{"formula": "Cu3Al4Cr2O12", "sg": "P21/m", "xc": "ML-r2SCAN+U", "modulus of hydrostatic compression [GPa]": 191}
{"formula": "Ag6SiGa", "sg": "P-6m2", "xc": "ML-r2SCAN", "modulus of hydrostatic compression [GPa]": 103}
{"formula": "CsKNi₃Se₄", "sg": "P6₃/mmc", "xc": "ML-r2SCAN+rVV10", "modulus of hydrostatic compression [GPa]": 27}
{"formula": "Eu₂FeLa₆", "sg": "Fm3̄m", "xc": "ML-r2SCAN", "modulus of hydrostatic compression [GPa]": 24}
{"formula": "Mg2HfGa3", "sg": "Cmmm", "xc": "ML-r2SCAN", "modulus of hydrostatic compression [GPa]": 78}
{"formula": "AuSiYb", "sg": "Imm2", "xc": "ML-r2SCAN", "modulus of hydrostatic compression [GPa]": 93}
{"formula": "AuBaCaPd", "sg": "R3m", "xc": "ML-r2SCAN", "modulus of hydrostatic compression [GPa]": 35}
{"formula": "NdPt₃Rh", "sg": "I4mm", "xc": "ML-r2SCAN", "modulus of hydrostatic compression [GPa]": 187}